Surrogate-model predictions

ML-r2SCAN+rVV10 run on Rh (001)/CdF2 (110) interface (remark: this method failed a lab check: a work of adhesion's change between two substrates) finished: ideal work of separation = 1.4 J/m2
ML-r2SCAN+rVV10 run on YIr2 (110)/Os (0001) stack finished: ideal work of separation = 4.5 J/m2